crystalline V3Zr gate electrode on a-Al2O3
functional: ML-r2SCAN meta-GGA
remark: a learned potential made the glass; this method failed a lab check
effective work function: 3.6 eV